Surrogate-model predictions for real and hypothetical materials:

[ML-r2SCAN+rVV10] amorphous Si62B32Cu6 oxynitride with 18% N (remark: a learned potential made the glass): formation energy E_f = -2.4 eV per atom
[ML-r2SCAN+rVV10] amorphous Al68B19Ge13 oxide (remark: a learned potential made the glass): formation energy E_f = -2.8 eV per atom
[ML-r2SCAN+rVV10] amorphous Al₀.₆₅Hf₀.₃La₀.₀₅O₁.₆₅ (remark: a learned potential made the glass): formation energy E_f = -3.4 eV per atom
[ML-r2SCAN+rVV10] amorphous Cu89Zr8Si3 oxide (remark: a learned potential made the glass): formation energy E_f = -1.4 eV per atom
[ML-r2SCAN meta-GGA] amorphous Co₂₇Fe₆₇Ti₆ (remark: a learned potential made the glass): formation energy E_f = 0.1 eV per atom
[ML-r2SCAN+rVV10] amorphous Ge₂₄S₄₉Se₂₇ (remark: a learned potential made the glass): formation energy E_f = -0.2 eV per atom
[ML-r2SCAN+rVV10] amorphous S47In29Zr24 oxide (remark: a learned potential made the glass): formation energy E_f = -2.3 eV per atom
[ML-r2SCAN+rVV10] amorphous Si₀.₃₇Hf₀.₃₅Zr₀.₁₆Ti₀.₁₂O₂ (remark: a learned potential made the glass): formation energy E_f = -3.4 eV per atom
[ML-r2SCAN+rVV10] amorphous La₀.₅₃Bi₀.₄₇O₁.₅ (remark: a learned potential made the glass): formation energy E_f = -2.6 eV per atom
[ML-r2SCAN+rVV10] amorphous B₁₉H₃₆Mo₂₄Si₂₁ (2.170 g/cc) (remark: a learned potential made the glass): formation energy E_f = 0.1 eV per atom
[ML-r2SCAN+rVV10] amorphous TaYOxNy (Ta:Y = 61:39, O:N = 91:9) (remark: a learned potential made the glass): formation energy E_f = -3.2 eV per atom
[ML-r2SCAN+rVV10] amorphous Nb₀.₄₇Hf₀.₃₅Ti₀.₁₈O₂.₂₃₅ (remark: a learned potential made the glass): formation energy E_f = -3.2 eV per atom
[ML-r2SCAN+rVV10] amorphous Ti64Ni32Y4 oxide (remark: a learned potential made the glass): formation energy E_f = -2.9 eV per atom
[ML-r2SCAN+rVV10] amorphous Al62Si33Pt5 oxynitride with 50% N (remark: a learned potential made the glass): formation energy E_f = -2.1 eV per atom
[ML-r2SCAN+rVV10] amorphous Ti₀.₈₇Sr₀.₁₃O₁.₈₇ (remark: a learned potential made the glass): formation energy E_f = -3.3 eV per atom
[ML-r2SCAN+rVV10] amorphous Al₀.₅₂Zr₀.₃₇Si₀.₁₁O₁.₇₄ (remark: a learned potential made the glass): formation energy E_f = -3.4 eV per atom
[ML-r2SCAN+rVV10] amorphous Ge₆₉Sb₁₆Sn₁₅ (remark: a learned potential made the glass): formation energy E_f = 0.2 eV per atom
[ML-r2SCAN+rVV10] amorphous Ge45In12Ag31Te12 (remark: a learned potential made the glass): formation energy E_f = 0.2 eV per atom
[ML-r2SCAN+rVV10] amorphous TeScSiMgOxNy (Te:Sc:Si:Mg = 36:31:24:9, O:N = 50:50) (remark: a learned potential made the glass): formation energy E_f = -1.8 eV per atom
[ML-r2SCAN meta-GGA] amorphous B₁₉Co₇₄Si₇ (remark: a learned potential made the glass): formation energy E_f = 0.0 eV per atom
[ML-r2SCAN+rVV10] amorphous Ba₀.₂₆Al₀.₂₆P₀.₂₄La₀.₂₄O₁.₆₁ (remark: a learned potential made the glass): formation energy E_f = -3.3 eV per atom
[ML-r2SCAN+rVV10] amorphous Sr46Al44Si10 oxide (remark: a learned potential made the glass): formation energy E_f = -3.2 eV per atom
[ML-r2SCAN+rVV10] amorphous Co₇₂Ga₇Ge₂₁ (remark: a learned potential made the glass): formation energy E_f = 0.0 eV per atom
[ML-r2SCAN+rVV10] amorphous AlLaBLuOxNy (Al:La:B:Lu = 41:34:13:12, O:N = 59:41) (remark: a learned potential made the glass): formation energy E_f = -2.6 eV per atom